Task: estimate the ML-r2SCAN shifted to the HSE06 gap result for AgMgF₄ [Cc].
Answer: efficiency of an ideal solar cell 0.5 μm thick by direct absorption 5.3 %